# Machine-learning estimates for possibly hypothetical materials (not simulated directly)

When triclinic ZrHfCa₂Sr₂F₁₆ [P1, triclinic] is calculated with ML-r2SCAN, the electron effective mass is 24.5 mₑ. We ran ML-DD-RSH-CAM on hexagonal ScSiGeP [P6₃/m, hexagonal] and found that its predicted band-gap energy is 0.50 eV. When silicon substituting for gallium (SiGa) in tetragonal AlGaBaTe₄ [P4/nbm, tetragonal] is calculated with ML-HSE06 (remark: further charges may be stable), the (0/+) CTL above the VBM is 1.61 eV. We ran ML-r2SCAN+rVV10 with HSE06 band edges on monolayer h-BN supported on titanium nitride (100) (remark: this method failed a lab check) and found that its n-type SBH is 1.30 eV.